Calculated results with some random noise added

At the approximate r2SCAN level, W on interstitial sites [+6] in Y2O3 (bixbyite) (remark: In r2SCAN a form with the displaced host atom further from the guest, or the host further rearranged, lies up to 0.9 eV below the lowest compact form) shows a rate-limiting migration barrier (in all three dimensions) of 1.81 eV.
At the approximate r2SCAN level, Li migration by the interstitial mechanism in YF3 (Pnma) (orthorhombic, charge +1) shows a diffusion barrier (along [0 1 0]) of 0.88 eV.